Surrogate-model predictions

Within estimated r²SCAN+rVV10, the Cr3C(010) (Pnma)/Ge(111) (Fd-3m) interface (remark: this method failed a lab check: work of separation) is found to have a W_sep of 3.87 J/m^2. the PtCoO2(0001) (R-3m)/GaAs(100) (F-43m) interface was studied in estimated r²SCAN+rVV10 (remark: this method failed a lab check: work of separation), where its W_sep equals 4.09 J/m^2. the M′-fergusonite-structured YTaO4(−111)/TiAl(101) interface was studied in estimated r²SCAN+rVV10 (remark: this method failed a lab check: a work of adhesion's change between two substrates), where its W_sep equals 1.52 J/m^2. Within estimated r²SCAN+rVV10, Fd-3m ZnRh2O4(100) on F-43m InP(100) is found to have a W_sep of 3.03 J/m^2. Within estimated r²SCAN+rVV10, the TiSi2(001) (Fddd)/LaH2(111) (Fm-3m) interface is found to have a W_sep of 1.93 J/m^2. Pnma SrNbO3(010) on P42/ncm AuBr(001) was studied in estimated r²SCAN+rVV10 (remark: this method failed a lab check: work of separation), where its W_sep equals 0.95 J/m^2. Within estimated r²SCAN+rVV10, the C(111) (Fd-3m)/CsF(110) (Fm-3m) interface is found to have a W_sep of 0.31 J/m^2. Im-3m V(110) on P42/m PdS(101) was studied in estimated r²SCAN+rVV10 (remark: this method failed a lab check: work of separation), where its W_sep equals 3.76 J/m^2. Im-3m Cs(110) on P63/mmc Nb2AlC(0001) was studied in estimated r²SCAN+rVV10, where its W_sep equals 0.83 J/m^2. the Th2N2Te(101) (I4/mmm)/BaTe2(112) (I4/mcm) interface was studied in estimated r²SCAN+rVV10, where its W_sep equals 0.83 J/m^2. Within estimated r²SCAN+rVV10, the BaAg5(0001) (P6/mmm)/AlGaAs2(100) (P-4m2) [zincblende (110)] interface (remark: this method failed a lab check: work of separation) is found to have a W_sep of 1.2 J/m^2. Within estimated r²SCAN+rVV10, Pnma NiSi(001) on Fm-3m LiCl(100) (remark: this method failed a lab check: work of separation) is found to have a W_sep of 0.36 J/m^2.